Estimated by a model fitted to DFT

ML-estimated HSE06 predicts that a complex of a Ga atom occupying a Zn site and interstitial Cr in InGaZnO4 (P2/m) (an ordered alloy) (remark: shallow levels aren't counted) has a +4/+3 thermodynamic level (from VBM) of 0.61 eV. ML-estimated HSE06 gives substitutional Cl on the O site and the Zn_In substitutional defect side by side in bixbyite In2O3 (remark: shallow levels aren't counted) a transition level above valence band (+2/+1) of 0.16 eV. estimated HSE06 predicts that Mg occupying one Ge site and one K atom in place of a host Ge atom side by side in rutile GeO2 (P42/mnm) (remark: shallow levels aren't counted) has a location of ε(-3/-4) above the valence band edge of 2.78 eV. surrogate HSE06 gives N on B's site next to a vacancy of N in h-BN (P63/mmc) (remark: shallow levels aren't counted) a +1/0 level, VBM-referenced of 2.68 eV. estimated HSE06 gives a complex of lanthanum substituting for aluminum and lutetium in place of one aluminum atom in α-Al2O3 (remark: shallow levels aren't counted) an energy of the +2/+1 transition above the valence band top of 0.37 eV. ML-HSE06 predicts that interstitial F next to interstitial Fe in wurtzite ZnO (remark: shallow levels aren't counted) has a +2/+1 charge-state transition energy above the VBM of 0.56 eV. estimated HSE06 gives a nearest-neighbor pair of S at an O site and substitutional Ga on the Ti sublattice in rutile TiO2 (remark: shallow levels aren't counted) a +7/+5 thermodynamic level (from VBM) of 0.54 eV. surrogate HSE06 gives a complex of substitutional As on the O site and the Ta_Hf substitutional defect at nearest-neighbour separation in polar orthorhombic HfO2 (remark: shallow levels aren't counted) a transition level above valence band (-5/-6) of 5.91 eV. ML-estimated HSE06 gives Sr on Zr's site next to W on Zr's site in monoclinic ZrO2 (remark: shallow levels aren't counted) a position of the -2/-3 level above the VBM of 5.2 eV. estimated HSE06 gives a nearest-neighbor pair of silicon replacing a molybdenum atom and selenium in place of one sulfur atom in bulk 2H-MoS2 (remark: shallow levels aren't counted) a -1/-2 ionization level above the VBM of 0.81 eV. surrogate HSE06 gives P on Ga's site next to interstitial F in zinc-blende GaAs (remark: shallow levels aren't counted) a +1/-1 level, VBM-referenced of 1.12 eV. surrogate HSE06 gives B on the C site next to Be in place of one Si atom in zinc-blende SiC (remark: shallow levels aren't counted) a transition level for 0/-1 relative to the VBM of 0.56 eV. surrogate HSE06 gives a complex of substitutional F on the O sublattice and Se in place of one O atom in monoclinic Ga2O3 (remark: shallow levels aren't counted) a +5/+3 level, VBM-referenced of 0.44 eV. ML-estimated HSE06 predicts that Ge on C's site next to interstitial F in C (Fd-3m) (remark: shallow levels aren't counted) has a 0/-1 level relative to the VBM of 0.68 eV. ML-HSE06 gives the Hf_Ga-Fe_i complex in wurtzite GaN (remark: shallow levels aren't counted) a transition level above valence band (+2/+1) of 2.04 eV. ML-HSE06 gives a complex of C replacing a Ge atom and a F_Ge substitution in germanium (remark: shallow levels aren't counted) a ε(+1/0) − E_V of 0.43 eV.